Values estimated by a neural network (not calculations).

the junction between Sr0.5Pb0.5SnO3 and NaSbO3, (001) orientation, at the in-plane lattice constant of LSAT was studied in an ML model of a dielectric-dependent hybrid + SOC (remark: this method failed a lab check), where its barrier height for electrons going from Sr0.5Pb0.5SnO3 to NaSbO3 equals -1.44 eV.
Within an ML model of a dielectric-dependent hybrid + SOC, the junction between KTa0.5Nb0.5O3 and AgNb0.75Sb0.25O3, (001) orientation, at the in-plane lattice constant of BiSc0.25Lu0.75O3 (remark: this method failed a lab check) is found to have a barrier height for electrons going from KTa0.5Nb0.5O3 to AgNb0.75Sb0.25O3 of -0.29 eV.
LaGa0.5Sc0.5O3/KTa0.25Sb0.75O3 on LaInO3(001) was studied in an ML model of a dielectric-dependent hybrid + SOC (remark: this method failed a lab check), where its barrier height for electrons going from LaGa0.5Sc0.5O3 to KTa0.25Sb0.75O3 equals -4.04 eV.
β-Ga2O3/β-Al1.25In0.5Ga0.25O3 on β-Al0.5In0.25Ga1.25O3(001) was studied in an ML model of a dielectric-dependent hybrid + SOC (remark: this method failed a lab check), where its barrier height for electrons going from β-Ga2O3 to β-Al1.25In0.5Ga0.25O3 equals 0.48 eV.
Within an ML model of a dielectric-dependent hybrid + SOC, BaTiO3/CaZr0.5Ti0.5O3 on Ba0.5Pb0.5SnO3(001) (remark: this method failed a lab check) is found to have a barrier height for electrons going from BaTiO3 to CaZr0.5Ti0.5O3 of 0.96 eV.
Within an ML model of a dielectric-dependent hybrid + SOC, the junction between Ba0.5Sr0.5HfO3 and LaAl0.25Sc0.75O3, (001) orientation, at the in-plane lattice constant of BaHf0.5Sn0.5O3 (remark: this method failed a lab check) is found to have a barrier height for electrons going from Ba0.5Sr0.5HfO3 to LaAl0.25Sc0.75O3 of 0.54 eV.
KNbO3/PbZrO3 on BiLuO3(001) was studied in an ML model of a dielectric-dependent hybrid + SOC (remark: this method failed a lab check), where its barrier height for electrons going from KNbO3 to PbZrO3 equals 1.21 eV.
the junction between NaSbO3 and SrZr0.25Ti0.75O3, (001) orientation, at the in-plane lattice constant of KNbO3 was studied in an ML model of a dielectric-dependent hybrid + SOC (remark: this method failed a lab check), where its barrier height for electrons going from NaSbO3 to SrZr0.25Ti0.75O3 equals 1.57 eV.
Within an ML model of a dielectric-dependent hybrid + SOC, the junction between Na0.5Ag0.5Ta0.5Nb0.5O3 and LaAlO3, (001) orientation, at the in-plane lattice constant of YScO3 (remark: this method failed a lab check) is found to have a barrier height for electrons going from Na0.5Ag0.5Ta0.5Nb0.5O3 to LaAlO3 of 1.95 eV.
the junction between β-(Al0.375Ga0.625)2O3 and β-(Al0.75Ga0.25)2O3, (001) orientation, at the in-plane lattice constant of β-Al1.25Ga0.75O3 was studied in an ML model of a dielectric-dependent hybrid + SOC (remark: this method failed a lab check), where its barrier height for electrons going from β-Al0.75Ga1.25O3 to β-Al1.5Ga0.5O3 equals 0.71 eV.
Within an ML model of a dielectric-dependent hybrid + SOC, the junction between La0.5Bi0.5Ga0.5Y0.5O3 and BaHf0.75Ti0.25O3, (001) orientation, at the in-plane lattice constant of SrHf0.75Sn0.25O3 (remark: this method failed a lab check) is found to have a barrier height for electrons going from La0.5Bi0.5Ga0.5Y0.5O3 to BaHf0.75Ti0.25O3 of -0.41 eV.
Within an ML model of a dielectric-dependent hybrid + SOC, PbHfO3/Ba0.5Ca0.5Zr0.25Hf0.75O3 on PbHfO3(001) (remark: this method failed a lab check) is found to have a barrier height for electrons going from PbHfO3 to Ba0.5Ca0.5Zr0.25Hf0.75O3 of 1.23 eV.
the junction between LaLuO3 and KNbO3, (001) orientation, at the in-plane lattice constant of KNbO3 was studied in an ML model of a dielectric-dependent hybrid + SOC (remark: this method failed a lab check), where its barrier height for electrons going from LaLuO3 to KNbO3 equals -3.97 eV.
Within an ML model of a dielectric-dependent hybrid + SOC, the junction between β-(Al0.375Ga0.625)2O3 and β-AlGaO3, (001) orientation, at the in-plane lattice constant of β-Al1.25In0.25Ga0.5O3 (remark: this method failed a lab check) is found to have a barrier height for electrons going from β-Al0.75Ga1.25O3 to β-AlGaO3 of 0.28 eV.
Within an ML model of a dielectric-dependent hybrid + SOC, the junction between Ba0.5Ca0.5Zr0.75Ge0.25O3 and PbTiO3, (001) orientation, at the in-plane lattice constant of PrScO3 (remark: this method failed a lab check) is found to have a barrier height for electrons going from Ba0.5Ca0.5Zr0.75Ge0.25O3 to PbTiO3 of -1.93 eV.
PbTiO3/KNbO3 on BaHf0.25Ti0.75O3(001) was studied in an ML model of a dielectric-dependent hybrid + SOC (remark: this method failed a lab check), where its barrier height for electrons going from PbTiO3 to KNbO3 equals -0.42 eV.